CsTlNi2O6 (space group Pmmm), at 300 K by ML-r2SCAN+U => frequency below which heat is carried (90%) 334 cm-1
tetragonal Zn₃BeTe₄ (space group #121), gallium-on-beryllium substitution by ML-DD-RSH-CAM (remark: further charges may be stable) => transition level below conduction band (0/-1) 0.97 eV
orthorhombic Zr₆GeIn₅ (space group #65) by ML-r²SCAN => reflectance (650 nm) 47.8 %
La2Zn5Al3 (space group Ibam) by ML-r²SCAN => mean interband ε2 from 800 to 2500 nm 27.8
orthorhombic ZnTe₂O₅ (space group #60) by ML-r²SCAN => electron density of states mass 1.36 m_e
Ti3Sn7O20 (space group Cmmm), C on O's site by ML-r2SCAN with HSE06 band edges (remark: further charges may be stable) => transition level below conduction band (0/-1) 0.99 eV
C6H8BrN3O2 (space group P-1) by ML-r2SCAN+rVV10 => distance to the next conduction band 0.06 eV
tetragonal Zr₈Si₉Te₈ (space group #115) by ML-r2SCAN+rVV10 => estimated band gap with spin-orbit coupling 0.00 eV